Formula, Space group, Method, Result
hexagonal Hf₄ZnN₃, "P6₃/mmc, No. 194", "ML-r2SCAN, quasi-harmonic to first order", mean linear thermal expansion coefficient at 300 K from r2SCAN 7.5 ppm/K
tetragonal Sb₃B₂, "P4/mbm, No. 127", ML-r²SCAN, average linear thermal expansivity at T = 300 K 8.5 ppm/K
cubic Pt₃CoGe₈, "Pm-3m, No. 221", ML-r²SCAN, average linear thermal expansivity at T = 300 K 11.7 ppm/K
rhombohedral TiCoBeO₄, "R3m, No. 160", "ML-r2SCAN, quasi-harmonic to first order", mean linear thermal expansion coefficient at 300 K from r2SCAN 6.2 ppm/K
ScVTcB6, Pmma, "ML-r2SCAN, quasi-harmonic to first order", mean linear thermal expansion coefficient at 300 K from r2SCAN 5.6 ppm/K
tetragonal Zn₃Co, "P4₂/mnm, No. 136", ML-r²SCAN, average linear thermal expansivity at T = 300 K 15.0 ppm/K
Y4NiAg3, P4/mmm, ML-r²SCAN, average linear thermal expansivity at T = 300 K 13.5 ppm/K
cubic ordered ZnTe₀.₈₇₅Se₀.₁₂₅, "F-43m, No. 216", ML-r2SCAN+rVV10, average linear thermal expansivity at T = 300 K 8.1 ppm/K
monoclinic Ta₂HfGeSb₂O₁₄, "C2, No. 5", "ML-r2SCAN, quasi-harmonic to first order", mean linear thermal expansion coefficient at 300 K from r2SCAN 3.9 ppm/K
CuAlTe2, I-42d, "ML-r2SCAN, quasi-harmonic to first order", mean linear thermal expansion coefficient at 300 K from r2SCAN 8.9 ppm/K
Ba2PdCu3, Fmmm, ML-r²SCAN, average linear thermal expansivity at T = 300 K 16.3 ppm/K
cubic Mg₂₃Sr₆, "Fm-3m, No. 225", "ML-r2SCAN, quasi-harmonic to first order", mean linear thermal expansion coefficient at 300 K from r2SCAN 19.8 ppm/K
tetragonal V₂YGdO₈, "I-4m2, No. 119", "ML-r2SCAN, quasi-harmonic to first order", mean linear thermal expansion coefficient at 300 K from r2SCAN 3.5 ppm/K
monoclinic CoAcRbO₄, "P2₁/m, No. 11", ML-r2SCAN+U, average linear thermal expansivity at T = 300 K 15.7 ppm/K
monoclinic C₄H₅O₄NS, "C2/c, No. 15", ML-r²SCAN, average linear thermal expansivity at T = 300 K 21.5 ppm/K
cubic Al₃Ir₄Li, "Im-3m, No. 229", ML-r²SCAN, average linear thermal expansivity at T = 300 K 7.8 ppm/K
rhombohedral Be₇Rb₂B₂C₅, "R32, No. 155", "ML-r2SCAN, quasi-harmonic to first order", mean linear thermal expansion coefficient at 300 K from r2SCAN 8.8 ppm/K
orthorhombic Al₃Mn₂, "Immm, No. 71", ML-r²SCAN, average linear thermal expansivity at T = 300 K 14.3 ppm/K
hexagonal Pt₃ThLi₂, "P6/mmm, No. 191", "ML-r2SCAN, quasi-harmonic to first order", mean linear thermal expansion coefficient at 300 K from r2SCAN 12.5 ppm/K
monoclinic PtLa₂Si, "P2₁/m, No. 11", "ML-r2SCAN, quasi-harmonic to first order", mean linear thermal expansion coefficient at 300 K from r2SCAN 10.2 ppm/K
orthorhombic AlZrMgB₆, "Pbam, No. 55", "ML-r2SCAN, quasi-harmonic to first order", mean linear thermal expansion coefficient at 300 K from r2SCAN 7.1 ppm/K
hexagonal TaHfYB₆, "P6mm, No. 183", ML-r²SCAN, average linear thermal expansivity at T = 300 K 5.4 ppm/K
tetragonal RhWTa₄, "P4/mmm, No. 123", ML-r²SCAN, average linear thermal expansivity at T = 300 K 6.0 ppm/K
cubic ordered Hf₀.₂₅Ti₀.₇₅Si₀.₅Ge₁.₅, "Fm-3m, No. 225", ML-r²SCAN, average linear thermal expansivity at T = 300 K 11.7 ppm/K